Approximate values: calculated results with some random noise added.

The approximate DFT-r2SCAN number for the migration barrier within the (0 0 1) plane of migration of the gold interstitial in C1 Si1 (P63mc, 4H, q=-1) is 2.02 eV.
Note on the Cl_O-C_O complex in m-ZrO2 (remark: a level of C_O–Cl_O may be missing): binding energy of the complex (C_O (q = +3) + Cl_O (q = +1) ⇌ (C_O-Cl_O) (q = +4), energy released on pairing) with approximate DFT-HSE06 is -0.15 eV.
The approximate r2SCAN+rVV10 with HSE06 band edges value of the Schottky barrier height for electrons for Pb(111) on C(111) (diamond structure) is about 3.97 eV.
Density functional theory with approximate DFT-HSE06 puts the migration barrier Em in the [0 0 1] direction for migration of the chromium interstitial in O2 Si1 (P3221, α-quartz, q=+2, unpaired electrons: 4) at 0.22 eV.
The approximate r2SCAN+rVV10 with HSE06 band edges result for the valence band lineup (Ca3BiN measured from CuI) of a Ca3BiN (110) (Pm-3m)/CuI (110) (F-43m) stack is about 2.6 eV.
Density functional theory with approximate DFT-r2SCAN puts the energy of segregation to the interface from within GaAs for boron substituted for aluminum or gallium at the interface between Al0.5Ga0.5As and the GaAs(001) substrate (1.56×10¹⁴/cm²) at 0.0 eV.
The approximate DFT-HSE06 metastable Ec − ε(−1/−2) for the v_O-B_Si complex in Hf1 O4 Si1 (I41/amd) is about 0.37 eV.
Density functional theory with approximate DFT-HSE06 puts the ε(+1/−2) − Ev for the v_Ga-Si_Ga complex in monoclinic Ga2O3 (remark: the host may rearrange around Si_Ga–v_Ga(+1); Si_Ga–v_Ga can rearrange into a lower defect) at about 2.0 eV.
Using approximate DFT-HSE06, we find that the binding energy of the complex (neutral pair from neutral constituents, energy released on pairing) for the Cu_i-In_Si complex in diamond cubic Si is 2.16 eV.
When the Zn_In-F_O complex in c-In2O3 is treated with approximate DFT-r2SCAN, the lowest calculated energy vs. the NN pair (charge 0, separation 3.83 Å) is 0.26 eV.
If you need the strongest segregation energy for Cu with Y in solid solution (450 K), approximate DFT-r2SCAN gives -1.43 eV.
[approximate r2SCAN+rVV10 with HSE06 band edges] The Schottky barrier height for electrons for C2/m Ni3Sn4(100) on I41/amd TiO2(112) (remark: this method failed a lab check: a barrier's change between two metals on one substrate) is about 0.02 eV.
[approximate DFT-r2SCAN] The migration barrier within the (1 0 0) plane for migration of the sulfur interstitial in Hf1 O2 (P21/c, monoclinic, q=-2) (remark: r2SCAN's barrier changed by +0.62 eV from the smaller supercell to the larger, so it may not be converged in the cell's size; The r2SCAN search in 240 sites also met a path whose top is at only about 1.2 eV) is 2.0 eV.
Approximate r2SCAN+rVV10 with HSE06 band edges predicts the valence band lineup (SrF2 measured from As2O5) for a SrF2 (110) (Fm-3m)/As2O5 (100) (P212121) stack to be -0.38 eV.
